Surrogate-model predictions

Task: estimate the surrogate r²SCAN+rVV10 result for Fm-3m ScSb(100) on Pm-3m TmIn3(100).
Answer: work of separation 1.26 J/m²

Q: What does surrogate r²SCAN+rVV10 give for the hexagonal Ho(10-11)/monoclinic Y2S3(10-1) interface (remark: this method failed a lab check: work of separation)?
A: The work of separation is 1.76 J/m².

Q: What does surrogate r²SCAN+rVV10 give for the orthorhombic Ti3B4(001)/monoclinic BiVO4(11-1) interface (remark: this method failed a lab check: work of separation)?
A: The work of separation is 2.38 J/m².

Task: estimate the surrogate r²SCAN+rVV10 result for I4/mcm Ta5Si3(101) on I4/mcm Mo5Si3(101).
Answer: work of separation 6.01 J/m²

Q: What does surrogate r²SCAN+rVV10 give for the cubic PbS(100)/β-PbF2(111) interface?
A: The work of separation is 0.38 J/m².

Q: What does surrogate r²SCAN+rVV10 give for the tetragonal CoPt(100)/trigonal BaMg2As2(10-11) interface (remark: this method failed a lab check: work of separation)?
A: The work of separation is 1.94 J/m².

Q: What does surrogate r²SCAN+rVV10 give for P63/mmc Mg(0001) on Pm-3m Ba3SnO(110)?
A: The work of separation is 0.67 J/m².

Task: estimate the surrogate r²SCAN+rVV10 result for the fcc Ag(100)/hexagonal InGaO3(11-20) interface (remark: this method failed a lab check: work of separation).
Answer: work of separation 1.26 J/m²

Q: What does surrogate r²SCAN+rVV10 give for the tetragonal Pt3Ge(112)/CsCl-type PrHg(100) interface?
A: The work of separation is 3.99 J/m².

Q: What does surrogate r²SCAN+rVV10 give for the fcc Co(100)/cubic Nb3Pt(100) interface?
A: The work of separation is 4.27 J/m².

Task: estimate the surrogate r²SCAN+rVV10 result for the rhombohedral MgTiO3(0001)/zinc-blende AlSb(111)A interface.
Answer: work of separation 1.21 J/m²

Task: estimate the surrogate r²SCAN+rVV10 result for the B2 TbMg(100)/orthorhombic Bi2TeO5(100) interface (remark: this method failed a lab check: work of separation).
Answer: work of separation 3.62 J/m²

Task: estimate the surrogate r²SCAN+rVV10 result for the tetragonal CuAl2(110)/columbite MgNb2O6(100) interface (remark: this method failed a lab check: work of separation).
Answer: work of separation 1.21 J/m²

Task: estimate the surrogate r²SCAN+rVV10 result for the orthorhombic CaTi2O4(010)/hexagonal LaZn5(11-21) interface.
Answer: work of separation 1.73 J/m²

Q: What does surrogate r²SCAN+rVV10 give for the Ag(001)/Y-terminated YB2(0001) interface (remark: this method has passed no lab check, and failed one on pairs that react)?
A: The work of separation is 2.44 J/m².

Task: estimate the surrogate r²SCAN+rVV10 result for the Al(001)/baddeleyite-type HfO2(111) interface (remark: this method failed a lab check: a work of adhesion's change between two substrates).
Answer: work of separation 1 J/m²

Q: What does surrogate r²SCAN+rVV10 give for the Au(111)/TaB(111) interface (remark: this method has passed no lab check, and failed one on pairs that react)?
A: The work of separation is 2.87 J/m².

Task: estimate the surrogate r²SCAN+rVV10 result for Fm-3m ScAs(100) on C2/m TiO(20-1).
Answer: work of separation 1.51 J/m²

Q: What does surrogate r²SCAN+rVV10 give for Pnma LaFeO3(110) on Pnma LaBO3(011)?
A: The work of separation is 1.31 J/m².

Task: estimate the surrogate r²SCAN+rVV10 result for the orthorhombic NiSi(111)/tetragonal TaP(101) interface.
Answer: work of separation 3.62 J/m²

Task: estimate the surrogate r²SCAN+rVV10 result for the tetragonal CdSiAs2(110)/tetragonal BaTiO3(110) interface.
Answer: work of separation 1.28 J/m²

Task: estimate the surrogate r²SCAN+rVV10 result for the tetragonal CdZnTe2(112) [zincblende (110)]/chalcopyrite AgAlTe2(110) interface.
Answer: work of separation 0.83 J/m²

Task: estimate the surrogate r²SCAN+rVV10 result for the hexagonal NbN(10-10)/α-Ga(100) interface.
Answer: work of separation 1.18 J/m²

Task: estimate the surrogate r²SCAN+rVV10 result for the Ir(001)/NbC(110) interface (remark: this method has passed no lab check, and failed one on pairs that react).
Answer: work of separation 5.44 J/m²